Estimated by a model fitted to DFT

{"formula": "wurtzite ZnO", "case": "first-neighbour pair formed by the C_O substitutional defect and Te at a site normally held by O", "xc": "ML-predicted HSE06", "binding energy of the -1 complex [eV]": 0.53}
{"formula": "monoclinic HfO2", "case": "substitutional S on the O sublattice beside Cu substituting for Hf", "xc": "estimated HSE06", "binding energy for Cu_Hf(-1) + S_O(+4) → Cu_Hf–S_O(+3) [eV]": 4.6}
{"formula": "wurtzite GaN", "case": "As on Ga's site next to Mo on Ga's site", "xc": "surrogate HSE06", "neutral binding energy [eV]": 0.54}
{"formula": "anatase TiO2", "case": "nearest-neighbor pair of a Mg_Ti substitution and F at an O site", "xc": "estimated HSE06", "binding energy associated with F_O(+1) + Mg_Ti(0) → F_O–Mg_Ti(+1) [eV]": 0.37}